ML-G0W0 with spin-orbit coupling predicts that KTl(SeH)2 [#87] has a predicted VBM–CBM gap of 2.7 eV.
ML-r2SCAN gives Pr3AuTe2 [#123] a ΔEf of -1.4 eV per atom.
ML-r2SCAN predicts that a neutral Li vacancy (VLi) in Li2BeGeS4 [#82] (Li-rich limit) has an E_form of 3.9 eV.
ML-r²SCAN+rVV10 predicts that BaWO4(001) covered by NiAl(110) (remark: this method failed a lab check) has an ideal work of separation of 0.6 J/m^2.
ML-r²SCAN+U gives NaAlMo2O8 [P-3] (remark: without LO-TO splitting) an ω_max(Γ) of 1007 cm^-1.
an ML model of a dielectric-dependent hybrid with spin–orbit coupling predicts that the KNbO3/PbSn0.25Ti0.75O3 heterojunction, coherently strained to (001)-oriented Ba0.5Sr0.5TiO3 (remark: this method failed a lab check) has a conduction band step from KNbO3 to PbSn0.25Ti0.75O3 of 0.5 eV.
ML-r2SCAN gives CrPt4 [#87] a shear modulus μ of 90 GPa.
ML-r2SCAN predicts that the (123) surface of MgRh5Zn6 [Immm] has a surface energy σ of 1.6 J/m^2.
ML-HSE06+D3 gives (SBr3)(IBr4) [P1] a predicted VBM–CBM gap of 2.5 eV.
ML-r2SCAN predicts that AlCd3Ga8As9Se3 [#160] (temperature: 300) has a κL (avg., isotopically pure, 300 K, r2SCAN-BTE) of 10 W/mK.
ML-r²SCAN+rVV10 gives RbSbH2Cl8 [#2] an effective mass of holes of 6 m₀.
ML-RPBE gives a Rh2SnGa(100) slab [#225] a H adsorption energy (RPBE) of 0.0 eV.
ML-r²SCAN+rVV10 predicts that Sb54Te5Se41 glass (at.%) (remark: a learned potential made the glass) has a gravimetric density of 5.6 g/cm³.
ML-r²SCAN+rVV10 predicts that the Pt2Ge3(201)/tetragonal PbTiO3(100) interface (remark: this method failed a lab check) has an ideal work of separation of 1.0 J/m^2.
ML-HSE06 gives N on P's site in SrP2 [P21/c] (remark: further charges may be stable) a trap level Et − Ev (0/-) of 1.5 eV.
ML-HSE06 predicts that a Sr2Li2HfS5(31-1) slab [#12] (from the bulk band edges) has an ionization potential of 5.4 eV.
ML-r²SCAN with HSE06 band edges predicts that Y on Sm's site in LiSm2YTe5 [Immm] (remark: further charges may be stable; 4f levels left out) has a trap level Et − Ev (+/0) of 0.0 eV.
ML-r2SCAN predicts that Rh with Zn in solid solution (600 K) has a GB segregation free energy of -0.2 eV.
ML-r2SCAN predicts that YB2 [#141] has an electron-phonon resistivity at 300 K of 19 μΩ·cm.
ML-r2SCAN predicts that MoRh3 in contact with Cd2SeTe(001) has an interfacial energy of 1.0 J/m^2.
ML-r2SCAN gives ordered Hf1.8Ti1.2Sb2N2 [#71] a ΔEf of -1.3 eV per atom.
an ML model of a dielectric-dependent hybrid with spin–orbit coupling predicts that the β-AlGaO3/β-In0.25Ga1.75O3 heterojunction, coherently strained to (010)-oriented β-Al1.25In0.25Ga0.5O3 (remark: this method failed a lab check) has a conduction band step from β-AlGaO3 to β-In0.25Ga1.75O3 of -1.4 eV.
ML-r²SCAN with hybrid band edges gives an amorphous Tb0.6Ga0.4O1.5/GaN stack (remark: a learned potential made the glass; this method failed a lab check; 4f levels left out) a conduction band offset (CBO, Tb0.6Ga0.4O1.5 relative to GaN) of 1.1 eV.
ML-r²SCAN+rVV10 gives a Cs2B(10-11) slab [#194] a work function φ of 1.9 eV.
ML-r²SCAN+rVV10 predicts that a Ti16Hg7P4N6(103) slab [#71] has a work function φ of 3.9 eV.
ML-r²SCAN+rVV10 predicts that C2/m Ti8Se3(001) on F-43m TiPtGe(100) (remark: this method failed a lab check) has an ideal work of separation of 3.0 J/m^2.
ML-HSE06 on a learned potential's paths gives Li migration by the interstitial mechanism in LiMg6InS8 [Fm-3m] (charge: 1, path: the easiest) a migration energy of 0.5 eV.
ML-r²SCAN+rVV10 with HSE06 band edges gives Cl on the S site (ClS) in La3ScS6 [#148] (remark: further charges may be stable) a trap level Et − Ev (+/0) of 3.1 eV.
ML-RPBE predicts that a Re6C2N(010) slab [#63] has a H adsorption energy (RPBE) of -0.7 eV.
ML-r²SCAN+rVV10 gives NASICON-type AgTi2(PO4)3 a shear modulus μ of 52 GPa.
ML-r2SCAN predicts that (Ta2O5)0.266(GeO2)0.405(SnO2)0.329 glass (remark: a learned potential made the glass) has a static dielectric constant of 13.
ML-r²SCAN with HSE06 band edges gives Mg on the Sr site (MgSr) in orthorhombic SrHfO3 [#62] (in the growth environment that most promotes this defect) (remark: further charges may be stable) a midgap formation energy of 1.3 eV.